At the ML-r²SCAN+rVV10 level, a Sb(0001)/RuSi(110) stack (remark: this method failed a lab check) shows a W_sep of 1.10 J/m2.
According to ML-r²SCAN+rVV10, a Ru(0001)/W2C(111) stack (remark: this method failed a lab check) has a W_sep of 4.37 J/m2.
At the ML-r²SCAN+rVV10 level, a RuAl(110)/LaInO3(010) stack (remark: this method failed a lab check) shows a W_sep of 2.49 J/m2.
At the ML-r²SCAN+rVV10 level, Zn(0001) on VN(110) (rock salt structure) (remark: this method failed a lab check) shows a W_sep of 2.01 J/m2.